Rough figures, taken from calculations and perturbed at random.

For migration of the Sc_In–V_In pair in InP (triply negative), the migration barrier for 3D diffusion expected from approximate HSE is 1.1 eV.
Approximate HSE puts the E(solute at interface) − E(solute in bulk InP) for Ga- or In-site Sn at the In₀.₅Ga₀.₅As-on-InP(001) interface (sheet concentration of 1.43×10¹⁴ atoms/cm²) at -0.12 eV.
Going by approximate HSE, the energy barrier for migration along [0 0 1] for zinc interstitial migration in α-quartz SiO₂ (P3₂21, net charge 0) should be 0.04 eV.
Approximate HSE puts the complex binding energy (Fermi level at the valence band maximum, positive = bound) for Te on Sb's site next to Zn on Ga's site in zinc-blende GaSb (F-43m) at about 0.27 eV.
The approximate HSE number for the metastable (+1/0) charge transition level below the CBM of N on O's site next to interstitial H in HfO2 (Pca21) is about 4.80 eV.
Result for substitutional Sb on Ge or Si sites at the Si₀.₅Ge₀.₅/Si(001) interface (sheet concentration of 1.69×10¹⁴ atoms/cm²) (remark: the alloy is an ordered stand-in), approximate HSE level, partitioning energy (bulk Si₀.₅Ge₀.₅ minus bulk Si): -0.07 eV.
For the interface of Al₀.₉₃₇₅In₀.₀₆₂₅Sb with InAs grown on InAs(001), we find the approximate HSE06+SOC valence band step from InAs to In₀.₀₆₂₅Al₀.₉₃₇₅Sb to be 0.4 eV.
Approximate r²SCAN+rVV10 with HSE06 band edges | Al₂O₃ (01-12) (R-3c) on MnPS₃ (001) (C2/m) | valence band step from MnPS₃ to Al₂O₃ | about -1.21 eV
Checked the approximate HSE highest solute-jump saddle-point energy E_sp for migration of the Zn_Al–V_Al pair in AlAs (net charge -4) (remark: The guest and the vacancy have formal charges of one sign, so they may repel, and be kept together only by the definition) and got 2.16 eV.
If approximate HSE is used for the complex formed by a hydrogen interstitial defect and substitutional copper on the zinc site in ZnO, the resulting complex binding energy (Fermi level at the valence band maximum, positive = bound) is about -0.1 eV.
With approximate HSE, the migration barrier for 3D diffusion for lanthanum interstitial migration in corundum Al₂O₃ (R-3c, triply positive) (remark: r2SCAN's barrier changed by -0.49 eV from the smaller supercell to the larger, so it may not be converged in the cell's size; In r2SCAN a form with the displaced host atom further from the guest, or the host further rearranged, lies up to 0.6 eV below the lowest compact form) is about 4.41 eV.
Note on Al in hcp Co at 800 K: segregation energy at the most favorable site with approximate r²SCAN is -0.1 eV.
The approximate HSE data give the highest solute-jump saddle-point energy E_sp for migration of the Ti_Sc–V_Sc pair in bixbyite Sc₂O₃ (Ia-3, doubly negative) as about 2.86 eV.
